the junction between AlGaSb (Al content 68.75%) and AlSb, (110) orientation, at the in-plane lattice constant of In0.96Ga0.04P was studied in ML-HSE06 + spin-orbit coupling (remark: this method failed a lab check), where its hole barrier from the first layer into the second equals 0.16 eV.
Within ML-HSE06 + spin-orbit coupling, the junction between ZnTe and InAlP (In content 25%), (001) orientation, at the in-plane lattice constant of InP (remark: this method failed a lab check) is found to have a hole barrier from the first layer into the second of 0.66 eV.
Within ML-HSE06 + spin-orbit coupling, In0.1875Al0.75Ga0.0625Sb/Al0.6875Ga0.3125Sb on InAs(110) (remark: this method failed a lab check) is found to have a hole barrier from the first layer into the second of 0.05 eV.
Within ML-HSE06 + spin-orbit coupling, the junction between InGaAs (In content 81.25%) and InAlP (In content 75%), (001) orientation, at the in-plane lattice constant of InP (remark: this method failed a lab check) is found to have a hole barrier from the first layer into the second of 0.57 eV.
Within ML-HSE06 + spin-orbit coupling, the junction between InAlP (In content 81.25%) and In0.25Al0.1875Ga0.5625As, (001) orientation, at the in-plane lattice constant of GaAs (remark: this method failed a lab check) is found to have a hole barrier from the first layer into the second of -0.46 eV.
the junction between AlP and HgMgS (Hg content 56.25%), (110) orientation, at the in-plane lattice constant of GaAs was studied in ML-HSE06 + spin-orbit coupling (remark: this method failed a lab check), where its hole barrier from the first layer into the second equals 0.44 eV.
Within ML-HSE06 + spin-orbit coupling, In0.3125Ga0.6875As/In0.625Al0.375As on In0.5Al0.5As(001) (remark: this method failed a lab check) is found to have a hole barrier from the first layer into the second of 0.23 eV.
Within ML-HSE06 + spin-orbit coupling, the junction between HgCdSe (Hg content 56.25%) and GaSb, (110) orientation, at the in-plane lattice constant of In0.5Al0.5As0.3125P0.6875 (remark: this method failed a lab check) is found to have a hole barrier from the first layer into the second of -1.06 eV.